Formula; Symmetry; Method; Optical absorption per unit volume of a small spherical particle in water between 400 and 700 nm [μm²/μm³]
Sr₂Ni₂Pd; P4/mbm; ML-DFT-r2SCAN; 18.2
SrAgGa₂; Pnma; ML-DFT-r2SCAN; 14.1
YCoGe₂; Cmcm; ML-DFT-r2SCAN; 15.5
Ba₂AgGa₃In₄; P4̄m2; ML-DFT-r2SCAN; 14.1
Sc₂WAg₅Si₂; P4/mbm; ML-DFT-r2SCAN; 16.0
YHf₄TeB₂; P6̄m2; ML-DFT-r2SCAN; 16.2
Y₂Pt₆P; R3̄m; ML-DFT-r2SCAN; 14.6
Ta₅FeIr₄; P4/mmm; ML-DFT-r2SCAN; 10.4